## monolayer PbI2 on Ti2CCl2
ML-r2SCAN+rVV10 with HSE06 band edges results
remark: this method failed a lab check
electron barrier height: 0.56 eV

## PtTe2/single-layer α-In2Se3 (tetrahedral In down)
ML-r2SCAN+rVV10 with HSE06 band edges results
remark: this method failed a lab check
electron barrier height: 0.39 eV

## Y (0001)/single-layer Sb2Te3
ML-r2SCAN+rVV10 with HSE06 band edges results
remark: this method failed a lab check
electron barrier height: -0.13 eV

## TiN (100)/single-layer ZrS3
ML-r2SCAN+rVV10 with HSE06 band edges results
remark: this method failed a lab check
electron barrier height: 0.15 eV

## monolayer PtS2 on Zn(0001)
ML-r2SCAN+rVV10 with HSE06 band edges results
remark: this method failed a lab check
electron barrier height: 0.66 eV

## monolayer TiS3 on Cd(10-10)
ML-r2SCAN+rVV10 with HSE06 band edges results
remark: this method failed a lab check
electron barrier height: 0.17 eV

## Cu3Au (111)/single-layer WSSe (Se side down)
ML-r2SCAN+rVV10 with HSE06 band edges results
remark: this method failed a lab check
electron barrier height: 0.91 eV

## PdTe2/single-layer ZrNCl
ML-r2SCAN+rVV10 with HSE06 band edges results
remark: this method failed a lab check
electron barrier height: 0.28 eV

## monolayer ZrS2 on 1T-TaS2
ML-r2SCAN+rVV10 with HSE06 band edges results
remark: this method failed a lab check
electron barrier height: 0.35 eV

## Ru (11-20)/single-layer SnSe2
ML-r2SCAN+rVV10 with HSE06 band edges results
remark: this method failed a lab check
electron barrier height: 0.32 eV

## Ru (0001)/single-layer SnSe2
ML-r2SCAN+rVV10 with HSE06 band edges results
remark: this method failed a lab check
electron barrier height: 0.31 eV

## Pt3Sn (111)/single-layer phosphorene
ML-r2SCAN+rVV10 with HSE06 band edges results
remark: this method failed a lab check
electron barrier height: 0.44 eV

## Cu (100)/single-layer WSSe (S side down)
ML-r2SCAN+rVV10 with HSE06 band edges results
remark: this method failed a lab check
electron barrier height: 0.50 eV

## Ru (10-10)/single-layer PtTe2
ML-r2SCAN+rVV10 with HSE06 band edges results
remark: this method failed a lab check
electron barrier height: 1.10 eV

## Sb (01-12)/single-layer MoTe2
ML-r2SCAN+rVV10 with HSE06 band edges results
remark: this method failed a lab check
electron barrier height: 0.53 eV

## CoSi2 (111)/single-layer WS2
ML-r2SCAN+rVV10 with HSE06 band edges results
remark: this method failed a lab check
electron barrier height: 1.32 eV

## NbSe2/single-layer HfSe2
ML-r2SCAN+rVV10 with HSE06 band edges results
remark: this method failed a lab check
electron barrier height: 0.88 eV

## monolayer BiOCl on Tl(10-10)
ML-r2SCAN+rVV10 with HSE06 band edges results
remark: this method failed a lab check
electron barrier height: -0.38 eV

## monolayer WS2 on RhTe2
ML-r2SCAN+rVV10 with HSE06 band edges results
remark: this method failed a lab check
electron barrier height: 1.12 eV

## W (110)/single-layer InSe
ML-r2SCAN+rVV10 with HSE06 band edges results
remark: this method failed a lab check
electron barrier height: 1.05 eV

## monolayer ZrSe2 on Pt3Sn(111)
ML-r2SCAN+rVV10 with HSE06 band edges results
remark: this method failed a lab check
electron barrier height: 0.33 eV

## Re (0001)/single-layer phosphorene
ML-r2SCAN+rVV10 with HSE06 band edges results
remark: this method failed a lab check
electron barrier height: 0.54 eV

## monolayer GeS on Nb2CS2
ML-r2SCAN+rVV10 with HSE06 band edges results
remark: this method failed a lab check
electron barrier height: 2.15 eV

## TaN (110)/single-layer antimonene
ML-r2SCAN+rVV10 with HSE06 band edges results
remark: this method failed a lab check
electron barrier height: 0.89 eV